an ML model of the study of adsorption in HSE06+D4 (starting from r2SCAN's structures) predicts that a (51-2) slab of monoclinic ordered Bi2Te1.5Se1.5 [Cm, No. 8] has a S adsorption energy (HSE06+D4) of 0.16 eV.
ML-RPBE gives a (010) slab of orthorhombic monocalcium aluminate (CaAl2O4) [P212121, No. 19] a DFT-RPBE adsorption energy E_ads of H of 0.52 eV.